Rough figures, taken from calculations and perturbed at random.

The segregation energy per defect for Σ9(221) Co with N_i at GB site 1, according to approximate r2SCAN (VASP), is about -0.6 eV.
The short answer is that the approximate HSE06 + spin-orbit coupling conduction band step from GaSb to In0.25Al0.75P0.4375Sb0.5625 for the interface of GaSb with In0.25Al0.75P0.4375Sb0.5625 grown on GaSb(110) is 0.10 eV.
In approximate r2SCAN+rVV10 with HSE06 band edges, the conduction band step from TlErS2 to CaCd2As2 associated with P-3m1 CaCd2As2(0001) on R-3m TlErS2(0001) (remark: 4f levels left out) is about -1.54 eV.
Within approximate r2SCAN, the E(impurity at interface) − E(impurity in bulk Si) for Mg_Ge or Mg_Si at the Si0.75Ge0.25/Si(001) interface (1.69×10¹⁴/cm²) (remark: the alloy is an ordered stand-in) comes to about -0.28 eV.
The approximate PBE0 value of the (−1/0) defect level above the top of the valence band for the (V_Si–Hf_Si) defect complex in beta-silicon nitride (P6_3/m) (remark: Hf_Si–v_Si(0) can rearrange into a lower defect; the host may rearrange around Hf_Si–v_Si(0); the host may rearrange around Hf_Si–v_Si(-1); Hf_Si–v_Si can rearrange into a lower defect) is 2.06 eV.
For interstitial Br at the GaP/Si(001) interface (1.69×10¹⁴/cm²), approximate r2SCAN gives the energy to transfer the dopant from the GaP interior to the interface as -0.39 eV.
Density functional theory with approximate HSE06 puts the complex binding energy (energy released on pairing) for neutral defects for the (N_O–N_O) defect complex in monoclinic zirconia (P2_1/c) at about 2.07 eV.
The approximate r2SCAN+rVV10 with HSE06 band edges functional places the conduction band step from HfSe3 to Rb3AuO for a Rb3AuO(110) (Pm-3m)/HfSe3(001) (P2_1/m) stack at 0.4 eV.
Evaluating the (−1/+1) defect level below the bottom of the conduction band for F_O in wurtzite beryllium oxide with approximate HSE06 gives 1.90 eV.
What does approximate HSE06 give for the complex binding energy (energy released on pairing) for neutral defects of the (Se_P–Be_In) defect complex in zinc-blende indium phosphide (F-43m)? about 1.52 eV.
Approximate r2SCAN (VASP, relaxed) | substitutional Sn on Si site 1 (1 Ti and 3 Si neighbors) in the film of the amorphous Ti0.50Si0.50/Si contact (sample 10) | E_seg (bulk → site) | about 0.09 eV
Method: approximate HSE06; property: (0/+2) defect level above the top of the valence band; structure: the (V_P–Zn_Ga) defect complex in cubic gallium phosphide; value: 0.17 eV.
In the case of the in-film Sb-on-Si substitution with 5 Ti and 2 Si neighbours at the a-Ti0.50Si0.50-on-Si contact (site 22, wide sample 6), the change in electron Schottky barrier height from approximate r2SCAN (Ansatz, on VASP's structure, spin orbit: False) is about 0.1 eV.
For the 3D migration barrier for B interstitial migration in cubic SiGe (F-43m, ordered zinc-blende, singly negative), the approximate r2SCAN value is 0.49 eV.
For the Sc-for-Ga or Sc-for-In substitution at the heterointerface of In0.5Ga0.5P on (001)-oriented GaAs (1.56×10¹⁴/cm²), approximate r2SCAN gives the energy to transfer the dopant from the GaAs interior to the interface as about -0.41 eV.
For the interface of Al0.4375Ga0.5625As with Ge grown on Ge(110), the approximate HSE06 + spin-orbit coupling valence band step from Ge to Al0.4375Ga0.5625As is -0.89 eV.
Question: For the (Ga_As–As_Ga) defect complex in zinc-blende gallium arsenide, what is the (0/+1) defect level above the top of the valence band in approximate r2SCAN? Answer: 0.2 eV.
The table lists the approximate r2SCAN (VASP, relaxed) E_seg (bulk → site) for Se substituting for Ge in the amorphous Ti0.50(Si,Ge)0.50 contact film on Si0.5Ge0.5 (site 5 with 3 Ti, 1 Ge and 1 Si neighbors, wide sample 10) as about -3.18 eV.
